# A fitted model's guesses

| Crystal | Functional | Remark | Average distance between bonded atoms [angstrom] |
|---|---|---|---|
| melt-quenched amorphous Ge–Sb–Se (39 at.% Ge, 21 at.% Sb and 40 at.% Se) | ML-r²SCAN+rVV10 | a learned potential made the glass | 2.558 |
| melt-quenched amorphous aluminum zirconium yttrium strontium oxide (Zr/(Al+Zr+Y+Sr) = 0.35, Y/(Al+Zr+Y+Sr) = 0.1, Sr/(Al+Zr+Y+Sr) = 0.03) | ML-r²SCAN+rVV10 | a learned potential made the glass | 2.031 |
| melt-quenched amorphous Ba–Te–Se (25 at.% Ba, 24 at.% Te and 51 at.% Se) | ML-r²SCAN+rVV10 | a learned potential made the glass | 2.749 |
| melt-quenched amorphous lanthanum titanium oxide (Ti/(La+Ti) = 0.28) | ML-r²SCAN+rVV10 | a learned potential made the glass | 2.360 |
| amorphous Ti50Mn32Zr18 oxide | ML-r²SCAN+rVV10 | a learned potential made the glass | 1.959 |
| amorphous Zr73Ag27 oxide | ML-r²SCAN+rVV10 | a learned potential made the glass | 2.205 |
| melt-quenched amorphous tin aluminum indium zinc oxide (Al/(Sn+Al+In+Zn) = 0.23, In/(Sn+Al+In+Zn) = 0.22, Zn/(Sn+Al+In+Zn) = 0.17) | ML-r²SCAN+rVV10 | a learned potential made the glass | 2.026 |
| melt-quenched amorphous SiYAlON (28.9 at.% Si, 8 at.% Y, 3.2 at.% Al, 29.9 at.% O and 29.9 at.% N) | ML-r²SCAN+rVV10 | a learned potential made the glass | 1.901 |
| a-Nb–Zr–B (45 at.% Nb, 34 at.% Zr and 21 at.% B) | ML-r2SCAN | a learned potential made the glass | 2.924 |
| amorphous Ir90Sc10 oxide | ML-r²SCAN+rVV10 | a learned potential made the glass | 2.094 |
| melt-quenched amorphous hafnium tantalum silicon oxide (Ta/(Hf+Ta+Si) = 0.05, Si/(Hf+Ta+Si) = 0.02) | ML-r²SCAN+rVV10 | a learned potential made the glass | 2.094 |
| amorphous Zn51In36Ga7Fe6 oxide | ML-r²SCAN+rVV10 | a learned potential made the glass | 2.056 |